{"formula": "Rb3NaRu2O8", "sg": "P-3m1", "xc": "ML-DFT (r2SCAN)", "conduction-band effective mass [m₀]": 12.2}
{"formula": "C2 Hf1 N4", "sg": "#15", "xc": "ML-DFT (r2SCAN)", "conduction-band effective mass [m₀]": 1.20}
{"formula": "Rb₃Bi₃ZrS₈ (rubidium bismuth zirconium sulfide)", "sg": "#166", "xc": "ML-r2SCAN+rVV10", "conduction-band effective mass [m₀]": 0.50}
{"formula": "VO2F·H2O", "sg": "Pc", "xc": "ML-DFT (r2SCAN)", "conduction-band effective mass [m₀]": 3.6}
{"formula": "Y₂Mg₃Mn₃Se₉ (yttrium magnesium manganese selenide)", "sg": "#81", "xc": "ML-r2SCAN+rVV10", "conduction-band effective mass [m₀]": 1.30}
{"formula": "C₉H₆DyI₃O₇", "sg": "#2", "xc": "ML-r2SCAN+rVV10", "conduction-band effective mass [m₀]": 4.6}
{"formula": "ordered Ba₁.₅Sr₀.₅Ge", "sg": "#72", "xc": "ML-DFT (r2SCAN)", "conduction-band effective mass [m₀]": 0.253}
{"formula": "H₁₂C₁₃N₂O₅", "sg": "#15", "xc": "ML-r2SCAN+rVV10", "conduction-band effective mass [m₀]": 6.6}
{"formula": "As1 Ba6 Cu1 O16 Sc7", "sg": "#6", "xc": "ML-DFT (r2SCAN)", "conduction-band effective mass [m₀]": 7.5}
{"formula": "Cs1 H2 Rb3 Te1", "sg": "#65", "xc": "ML-r2SCAN+rVV10", "conduction-band effective mass [m₀]": 0.47}
{"formula": "C₁₈H₁₄N₂O₂", "sg": "#2", "xc": "ML-r2SCAN+rVV10", "conduction-band effective mass [m₀]": 4.9}
{"formula": "MnGa₂O₄ (manganese gallium oxide)", "sg": "#40", "xc": "ML-HSE06 with spin-orbit coupling where it matters, over all directions", "conduction-band effective mass [m₀]": 0.36}
{"formula": "InRhCl₆ (indium rhodium chloride)", "sg": "#5", "xc": "ML-r2SCAN+rVV10", "conduction-band effective mass [m₀]": 3.3}
{"formula": "MgP₂ (magnesium phosphide)", "sg": "#15", "xc": "ML-DFT (r2SCAN)", "conduction-band effective mass [m₀]": 0.39}
{"formula": "C₁₆H₁₆NOP", "sg": "#4", "xc": "ML-r2SCAN+rVV10", "conduction-band effective mass [m₀]": 5.9}
{"formula": "Be2CoTe3", "sg": "Imm2", "xc": "ML-r2SCAN+rVV10", "conduction-band effective mass [m₀]": 1.85}